Estimates, from a fitted model

For each compound: ML-estimated heat of formation [eV per atom]; ML-estimated mean atomic volume [Å³ per atom]; ML-estimated shear modulus [GPa]
Yb2TeO6 is -2.74 12.4 65
MgCd2Ge2O7 is -1.98 12.5 36.3
Li4.926Si4Ni11.494 is -0.44 11.0 64
Y2Ni1.9In0.5Mg0.5 is -0.43 21 31.5
Cs2RbBiOsBr10 is -1.17 36 5.4
MnIn4HClO7 is -1.79 13.3 43.4
LaSiPO6 is -3.27 12.0 61
BaSn2.7In0.3 is -0.53 32 18.3
Li2Cr2S7 is -0.87 18.2 24.7
K5Rh3F14 is -2.47 14.7 18.7
ScSeBr is -1.94 27 17.5
CIO is -0.39 24 6.6
SbS is -0.27 25 15.5
Ti3BrO2 is -2.22 14.4 54
Ru2S3 is -0.56 15.1 89
BPbCl7 is -0.97 28 5.4